Machine-learning estimates, not calculations

θ-Al2O3 [No. 12], Ca_Al–K_i by estimated hybrid DFT (HSE06) => association energy (isolated defects minus complex) for Ca_Al^{0} + K_i^{+} → (Ca_Al-K_i)^{+} 0.42 eV
monoclinic ZrO2 [No. 14], Ba_Zr–Sr_Zr by ML-predicted hybrid DFT (HSE06) => association energy (isolated defects minus complex) for neutral pair from neutral constituents 1.54 eV
hexagonal La2O3 [No. 164], niobium diffusing interstitially, q = +5 by ML-hybrid DFT (HSE06) => migration barrier 1.69 eV
beta-Si3N4, Sn_Si–v_Si by ML-predicted hybrid DFT (HSE06) => association energy (isolated defects minus complex) for Sn_Si^{2-} + v_Si^{4-} → (Sn_Si-v_Si)^{6-} -1.76 eV
bulk 2H-MoS2 [No. 194], fluorine diffusing interstitially, q = +1 by estimated DFT (r2SCAN) => migration barrier 1.41 eV
alpha-quartz SiO2 [No. 154], Ca_Si–O_i by surrogate hybrid DFT (HSE06) => association energy (isolated defects minus complex) for Fermi level at the conduction band minimum -1.89 eV
rutile SnO2 [P42/mnm], Al on Sn's site next to interstitial Cu by ML-predicted hybrid DFT (HSE06) => association energy (isolated defects minus complex) for Al_Sn^{-} + Cu_i^{2+} → (Al_Sn-Cu_i)^{+} 1.55 eV
tetragonal SnO [No. 129], hydrogen diffusing interstitially, q = -1 by ML-predicted hybrid DFT (HSE06) => migration barrier 0.57 eV
3C-GaP, Ca_Ga–C_i by surrogate hybrid DFT (HSE06) (remark: shallow levels aren't counted) => (2-/-) CTL above the VBM 1.9 eV
C [No. 227], K_C–Ti_C by ML-hybrid DFT (HSE06) => association energy (isolated defects minus complex) for K_C^{2-} + Ti_C^{0} → (K_C-Ti_C)^{2-} 3.56 eV
Si2N2O [Cmc21], Fe migration by the interstitial mechanism, orthorhombic, charge +3 by ML-predicted hybrid DFT (HSE06) => migration barrier 0.73 eV
monoclinic HfO2 [No. 14], manganese diffusing interstitially, q = 0 by ML-DFT (r2SCAN) => migration barrier 2.66 eV
beta-Ga2O3, Sr_Ga–Zn_Ga by ML-predicted hybrid DFT (HSE06) (remark: shallow levels aren't counted) => (0/+) CTL above the VBM 0.67 eV
4H-SiC [No. 186], silicon-vacancy-assisted migration of silicon-site cadmium, q = -3 by ML-DFT (r2SCAN) => migration barrier 3.19 eV
α-quartz GeO2, C_O–N_O by ML-predicted hybrid DFT (HSE06) => association energy (isolated defects minus complex) for C_O^{2+} + N_O^{+} → (C_O-N_O)^{3+} 2.36 eV
wurtzite AlN, P_N–H_i by ML-predicted hybrid DFT (HSE06) => association energy (isolated defects minus complex) for Fermi level at the valence band maximum -0.71 eV
zircon-type HfSiO4 [No. 141], oxygen-vacancy-assisted migration of oxygen-site sulfur, q = -2 by ML-DFT (r2SCAN) => migration barrier 4.44 eV
HfZrO4 [No. 7], Ga_Hf–S_O, ordered arrangement of the alloy atoms by surrogate hybrid DFT (HSE06) => association energy (isolated defects minus complex) for neutral pair from neutral constituents 2.07 eV
InGaZnO4 [P2/m], Be on In's site next to Sn on In's site, an ordered alloy by ML-predicted hybrid DFT (HSE06) (remark: shallow levels aren't counted) => (0/+) CTL above the VBM 0.45 eV
wurtzite GaN [P63mc], La on Ga's site next to interstitial Be by surrogate hybrid DFT (HSE06) => association energy (isolated defects minus complex) for Fermi level at the valence band maximum 0.23 eV
diamond cubic Si, F_i–Mn_i by ML-predicted hybrid DFT (HSE06) => association energy (isolated defects minus complex) for F_i^{+} + Mn_i^{+} → (F_i-Mn_i)^{2+} 0.39 eV
zinc-blende GaAs [No. 216], F_As–Si_As by estimated hybrid DFT (HSE06) (remark: shallow levels aren't counted) => (-/+) CTL above the VBM 0.96 eV
zinc-blende SiGe [No. 216], S_Si–Na_i, ordered arrangement of the alloy atoms by surrogate hybrid DFT (HSE06) => association energy (isolated defects minus complex) for S_Si^{0} + Na_i^{+} → (S_Si-Na_i)^{+} 0.48 eV
zinc-blende ZnS [F-43m], C on Zn's site next to O on S's site by ML-hybrid DFT (HSE06) => association energy (isolated defects minus complex) for C_Zn^{2-} + O_S^{0} → (C_Zn-O_S)^{2-} 0.76 eV